ML estimates for known or invented materials.

ML-DFT-HSE06 run on triclinic Ca2PbO4 (space group P-1, #2), (010) face, from the bulk band edges finished: valence band maximum below the vacuum level = 6.25 eV
ML-DFT-HSE06 run on tetragonal ordered Mg0.25Zn0.75Se (space group P-4m2, #115), (114) face, from the bulk band edges finished: valence band maximum below the vacuum level = 6.40 eV
ML-r2SCAN+U run on monoclinic TlCoF5 (space group C2/c, #15) finished: predicted bandgap energy = 1.15 eV
ML-DFT-r2SCAN run on monoclinic Au2CuLa (space group C2/c, #15) finished: predicted bandgap energy = 0.00 eV
ML-DFT-r2SCAN run on Ba2Mg4Ga3Al (space group P-4m2) finished: predicted bandgap energy = 0.00 eV
ML-r2SCAN, quasi-harmonic to first order run on hexagonal Cu6TbGe4 (space group P-6m2, #187) finished: direction-averaged linear expansion coefficient α_L(300 K) computed with the r2SCAN functional = 16.6 ×10⁻⁶ K⁻¹
ML-DFT-r2SCAN run on hexagonal Nb (space group P6_3/mmc, #194), dilute Ga solute finished: solution energy relative to the elemental solute = -0.91 eV
ML-DFT-r2SCAN run on orthorhombic Zn4CdRb2As4 (space group Cmcm, #63), (001) face finished: surface energy = 0.41 J/m2
ML-DFT-r2SCAN run on trigonal NiIr2 (space group P-3m1, #164) finished: E_f = 0.05 eV/atom
ML-DFT-r2SCAN run on monoclinic NbTaCdRa3O9 (space group C2/m, #12) finished: hole effective mass m_p* = 1.98 mₑ
ML-r2SCAN and r2SCAN+rVV10 run on monoclinic Sr16Te4Se3S9 (space group C2/m, #12) finished: ε_∞ = 4.75
ML-DFT-r2SCAN run on monoclinic Ir2Ti (space group C2/m, #12), neutral V_Ti defect, Ti-rich limit finished: defect formation energy = 4.15 eV
ML-DFT-r2SCAN run on tetragonal WCa2N (space group P4/mbm, #127) finished: predicted bandgap energy = 0.00 eV
ML-DFT-r2SCAN run on Pd2Ge on 4H-SiC(0001) finished: γ_int = 1.59 J/m2
ML-r2SCAN+rVV10 run on amorphous silicon zirconium boron oxynitride (Zr/(Si+Zr+B) = 0.19, B/(Si+Zr+B) = 0.06, N/(N+O) = 0.44) (remark: a learned potential made the glass) finished: Young's modulus = 131 GPa
ML-r2SCAN with hybrid band edges run on a-Ta0.9Sr0.1O2.35 deposited on 4H-SiC (remark: a learned potential made the glass; this method failed a lab check) finished: conduction band offset (Ta0.9Sr0.1O2.35 relative to 4H-SiC) = 0.34 eV
ML-HSE06 with spin–orbit coupling run on In0.75Al0.125Ga0.125P/In0.9375Al0.0625As heterostructure grown on GaAs(001) (remark: this method failed a lab check) finished: valence band offset (In0.75Al0.125Ga0.125P relative to In0.9375Al0.0625As) = -0.73 eV
ML-r2SCAN+rVV10 run on amorphous As0.08Sb0.5Te0.14S0.28 (remark: a learned potential made the glass) finished: energy of formation from the elements = -0.04 eV/atom
ML-r2SCAN+rVV10 run on orthorhombic SrBa3Rb2K6Te8 (space group Ibam, #72) finished: conduction-band effective mass = 0.44 mₑ
ML-DFT-r2SCAN run on tetragonal Zr2CdO4 (space group I4_1/a, #88), (001) face finished: surface energy = 0.81 J/m2
an ML model of a learned potential run on amorphous Si0.85Ta0.15O2.08 finished: density = 2.93 g/cc
ML-r2SCAN+rVV10 run on Ba2Bi2O5 (100) (P2_1/c) on a BaNbO3 (100) (Pm-3m) substrate (remark: this method failed a lab check) finished: ideal work of separation (W_sep) = 1.52 J/m2
ML-r2SCAN+D3 run on amorphous Ge0.17Sb0.05Se0.54S0.24 (remark: a learned potential made the glass) finished: form. energy = -0.10 eV/atom
ML-DFT-r2SCAN run on tetragonal GaBiO2Se (space group P4mm, #99) finished: ε_s = 33.9
ML-DFT-r2SCAN run on tetragonal HgBeSi2P4 (space group I-4, #82) finished: high-frequency dielectric constant ε_∞ (r2SCAN) = 10.3
ML-r2SCAN+rVV10 run on amorphous Ti0.13Si0.26C0.61 (2.460 g/cm3) (remark: a learned potential made the glass) finished: Young's modulus = 207 GPa
ML-DFT-HSE06 run on Magnéli phase Ti9O17 finished: predicted bandgap energy = 1.17 eV
ML-r2SCAN+rVV10 run on double-layer GaPdSe3 (remark: this method failed a lab check) finished: work of adhesion (W_ad) = 0.353 J/m2
ML-DFT-r2SCAN run on orthorhombic In5Au3Ba2 (space group Ibam, #72) finished: predicted bandgap energy = 0.00 eV
ML-DFT-r2SCAN run on cubic BaCs7Si8 (space group Pa-3, #205) finished: conduction-band effective mass = 1.87 mₑ
ML-r2SCAN+rVV10 run on orthorhombic SiTeS4 (space group C222_1, #20) finished: hole effective mass m_p* = 1.45 mₑ
ML-r2SCAN+rVV10 run on amorphous Y96Si4 oxide (remark: a learned potential made the glass) finished: Young's modulus = 111 GPa